monoclinic Cs₃NaCe₂SiTe₇ (space group Cm, no. 8) / ML-r2SCAN+rVV10 / energy offset between the first and second valence bands: 0.071 eV
tetragonal K₁₃Mg₃H₁₉ (space group I4̄c2, no. 120) / ML-r²SCAN / energy offset between the first and second valence bands: 0.008 eV
orthorhombic ZnBeS₂ (space group Pmc2₁, no. 26) / ML-r²SCAN / energy offset between the first and second valence bands: 0.019 eV
triclinic Ca₂TlTiSi₂O₉F (space group P1̄, no. 2) / ML-r²SCAN / energy offset between the first and second valence bands: 0.016 eV
hexagonal AlO(OH) (space group P6₃mc, no. 186) / ML-r²SCAN / energy offset between the first and second valence bands: 0.032 eV
monoclinic C₃H₅CuN₄S (space group P2₁/c, no. 14) / ML-r2SCAN+rVV10 / energy offset between the first and second valence bands: 0.000 eV
triclinic ZnAl₂Te₂S₂ (space group P1̄, no. 2) / ML-r²SCAN / energy offset between the first and second valence bands: 0.244 eV
LiTl2AsF6 (space group Fm-3m) / ML-r²SCAN / energy offset between the first and second valence bands: 1.797 eV
tetragonal RbNiPaS₄ (space group I4mm, no. 107) / ML-r2SCAN+rVV10 / energy offset between the first and second valence bands: 0.200 eV
tetragonal ordered Cd₀.₅Mg₀.₅Se (space group I4̄2d, no. 122) / ML-r²SCAN / energy offset between the first and second valence bands: 0.000 eV
RbZnInCl4 (space group P21/m) / ML-r2SCAN+rVV10 / energy offset between the first and second valence bands: 0.036 eV
tetragonal PO(AsO₄) (space group P4/n, no. 85) / ML-r²SCAN / energy offset between the first and second valence bands: 0.003 eV